Estimates, from a fitted model

ML-estimated Debye temperature Θ_D [kelvin]
Mg(MnAs)<sub>6</sub> [#191]: 315
Zr<sub>6</sub>CdH<sub>5</sub>N<sub>8</sub>: 493
ScGaCu: 383
TbMn<sub>2</sub>Ge<sub>1.97</sub>Sn<sub>0.03</sub>: 341
CoVSe [#198]: 344
ZrRhB<sub>2</sub>: 558
Ba<sub>3</sub>NiRhO<sub>6</sub>: 293
ScP<sub>2</sub>Sn: 346
NbMoSi: 473
Dy4Cl3O4: 294
Ca<sub>3</sub>V<sub>2</sub>S<sub>7</sub> [#173]: 299
Ca<sub>6</sub>AlSn<sub>2</sub>Rh<sub>2</sub>: 268
Ti2TeC: 474
Pd<sub>0.75</sub>Pt<sub>0.25</sub>: 268
ScSi<sub>2</sub>Au<sub>2</sub>: 276
CuAs: 256
Mg<sub>4</sub>Au<sub>7</sub>As<sub>6</sub>: 190
Ti2Sn0.8Al0.2: 376
NaSi<sub>2</sub>Sb<sub>2</sub> [#166]: 226
V<sub>0.955</sub>Fe<sub>0.045</sub>: 405
Mn6Sb6Tb: 270
Co<sub>0.56</sub>Mn<sub>1.44</sub>NiGa: 361
LaGa<sub>12</sub>Se<sub>4</sub>: 235
CaSi<sub>0.52</sub>I<sub>1.48</sub>: 166
As<sub>0.95</sub>Sb<sub>0.05</sub>: 263
CoNb<sub>3</sub>Te<sub>6</sub>: 205
Ba<sub>2</sub>ScO<sub>3</sub>F: 355
Nd<sub>2</sub>Ti<sub>3</sub>WO<sub>11</sub>: 464
LuFe2Si2C: 434
tantalum cobalt oxide TaCoO2: 389
Cr<sub>6</sub>B<sub>6</sub>Ir: 710
Ba<sub>2</sub>EuCd<sub>6</sub>P<sub>6</sub>: 252